Estimated by a model fitted to DFT

o-hafnia (Pca21, No. 29), fluorine–phosphorus defect pair (F_i–P_O)
functional: surrogate HSE06 hybrid DFT
remark: shallow levels aren't counted
transition level below conduction band (0/-2): 2.94 eV

alpha-quartz silica (P3221, No. 154), chromium–arsenic defect pair (Cr_i–As_Si)
functional: ML-HSE06 hybrid DFT
remark: shallow levels aren't counted
transition level below conduction band (+3/+2): 6.89 eV

m-zirconium dioxide, chlorine–barium defect pair (Cl_O–Ba_Zr)
functional: ML-estimated HSE06 hybrid DFT
remark: shallow levels aren't counted
transition level below conduction band (+3/+1): 4.46 eV

zirconium silicate (I41/amd, No. 141), carbon–fluorine defect pair (C_i–F_O)
functional: surrogate HSE06 hybrid DFT
remark: shallow levels aren't counted
transition level below conduction band (-1/-3): 0.39 eV

diamond cubic silicon, vanadium interstitial defect adjacent to a manganese interstitial defect
functional: ML-predicted HSE06 hybrid DFT
remark: shallow levels aren't counted
transition level below conduction band (+2/+1): 0.65 eV

wurtzite BeO (P63mc), Mg on Be's site next to interstitial N
functional: estimated HSE06 hybrid DFT
remark: shallow levels aren't counted
transition level below conduction band (0/-1): 5.74 eV

wurtzite zinc oxide (P63mc, No. 186), zinc self-interstitial adjacent to a vanadium interstitial defect
functional: ML-predicted HSE06 hybrid DFT
remark: shallow levels aren't counted
transition level below conduction band (+5/+4): 1.96 eV

alpha-aluminum oxide (R-3c, No. 167), iron–gallium defect pair (Fe_i–Ga_Al)
functional: surrogate HSE06 hybrid DFT
remark: shallow levels aren't counted
transition level below conduction band (-1/-2): 0.86 eV

beta-silicon nitride, hydrogen–tantalum defect pair (H_i–Ta_Si)
functional: ML-predicted HSE06 hybrid DFT
remark: shallow levels aren't counted
transition level below conduction band (+2/0): 3.67 eV

c-indium(III) oxide, tellurium–potassium defect pair (Te_O–K_In)
functional: ML-predicted HSE06 hybrid DFT
remark: shallow levels aren't counted
transition level below conduction band (+2/0): 0.92 eV

B3 aluminum arsenide, potassium–iron defect pair (K_i–Fe_Al)
functional: estimated HSE06 hybrid DFT
remark: shallow levels aren't counted
transition level below conduction band (+1/0): 1.49 eV